These calculated values have been blurred a little, so none is exact

orthorhombic YF3, Ga on interstitial sites in charge state +1 by approximate HSE06 -> long-range migration barrier (along [0 1 0]) 0.46 eV
CaF2 (Fm-3m), diffusing Ni interstitials carrying total charge +2, fluorite-type, unpaired electrons: 2 by approximate r2SCAN -> migration barrier (in all three dimensions) 2.23 eV
Si2N2O, C_int carrying total charge -2, orthorhombic by approximate r2SCAN -> migration barrier (along [0 0 1]) 2.39 eV
TiO2, He interstitial in the 0 charge state, rutile by approximate HSE06 -> long-range migration barrier (along [0 0 1]) 0.2 eV
zinc-blende GaAs, +1 state of Cr_int, unpaired electrons: 5 by approximate r2SCAN -> hopping barrier for long-range diffusion (in all three dimensions) 0.6 eV
Cu2O (Pn-3m), interstitial Li diffusion, cuprite, charge +1 by approximate r2SCAN -> rate-limiting migration barrier (in all three dimensions) 0.08 eV
BeO (P63mc), Cu migration by the interstitial mechanism, wurtzite, charge +1 by approximate r2SCAN -> migration barrier (within the (0 0 1) plane) 0.61 eV
YOF (R-3m), Ni migration by the interstitial mechanism, rhombohedral, charge +2, unpaired electrons: 2 by approximate HSE06 (remark: In r2SCAN the search met a form with two or more host atoms on other elements' sites, 2.5 eV under the path's top) -> long-range migration barrier (within the (0 0 1) plane) 2.87 eV
WSe2 (P63/mmc), H on interstitial sites [+1], bulk 2H by approximate r2SCAN -> rate-limiting migration barrier (within the (0 0 1) plane) 1.44 eV